{"compound": "monoclinic Bi2Sn3In7", "space_group": "P2/m", "method": "ML-r2SCAN", "interband imaginary permittivity ε″ at 1.5 eV": 39.6}
{"compound": "tetragonal Al6Zn2Ca", "space_group": "P4/mmm", "method": "ML-r2SCAN", "interband imaginary permittivity ε″ at 1.5 eV": 42.6}
{"compound": "orthorhombic IrMo8Ag3Al7Zr3", "space_group": "Pmmm", "method": "ML-r2SCAN", "interband imaginary permittivity ε″ at 1.5 eV": 33.0}
{"compound": "LaNiRhCa2", "space_group": "P4/nmm", "method": "ML-r2SCAN", "interband imaginary permittivity ε″ at 1.5 eV": 20.0}
{"compound": "tetragonal SnYb", "space_group": "P4/mmm", "method": "ML-r2SCAN", "interband imaginary permittivity ε″ at 1.5 eV": 18.6}
{"compound": "triclinic AuRh5Sc6", "space_group": "P-1", "method": "ML-r2SCAN", "interband imaginary permittivity ε″ at 1.5 eV": 15.3}
{"compound": "tetragonal SnIn3Rh4", "space_group": "I4/mmm", "method": "ML-r2SCAN", "interband imaginary permittivity ε″ at 1.5 eV": 14.2}
{"compound": "rhombohedral Pt8YSr3", "space_group": "R3m", "method": "ML-r2SCAN", "interband imaginary permittivity ε″ at 1.5 eV": 26.9}
{"compound": "orthorhombic AlTiSc2", "space_group": "Pmma", "method": "ML-r2SCAN", "interband imaginary permittivity ε″ at 1.5 eV": 25.7}
{"compound": "rhombohedral Sc2NbTi3", "space_group": "R3m", "method": "ML-r2SCAN", "interband imaginary permittivity ε″ at 1.5 eV": 29.8}
{"compound": "orthorhombic Zr6SiGa", "space_group": "Cmcm", "method": "ML-r2SCAN", "interband imaginary permittivity ε″ at 1.5 eV": 28.1}
{"compound": "Zr2Ni3Si", "space_group": "P63/mmc", "method": "ML-r2SCAN", "interband imaginary permittivity ε″ at 1.5 eV": 32.8}